| Crystal | Space group | Functional | Optical reflectivity R at 633 nm [%] |
|---|---|---|---|
| W3Mn8Ti | No. 156 | ML-DFT-r2SCAN | 58 |